Surrogate-model predictions for known or invented materials (not calculations)

ML-r2SCAN+rVV10 run on ScFe (Pm-3m, No. 221) finished: predicted VBM–CBM gap = 0.0 eV
ML-r2SCAN+rVV10 with HSE06 band edges run on F-43m BeSe(100) on I4/mmm BaO2(001) finished: valence band step from BaO2 to BeSe = 1.4 eV
ML-r2SCAN+U run on LiCoSbO4 (P-1, No. 2), at 300 K finished: κL (isotopically pure) = 9 W/(m K)
ML-r2SCAN+rVV10 run on amorphous Al63La26Hf11 oxide (remark: a learned potential made the glass) finished: mass per unit volume = 4.9 g cm⁻³